| Formula | Space group | Case | Functional | Dissolution energy from the elemental solute [eV] |
|---|---|---|---|---|
| tin | I4_1/amd, No. 141 | dilute P impurity | ML-r²SCAN | 0.60 |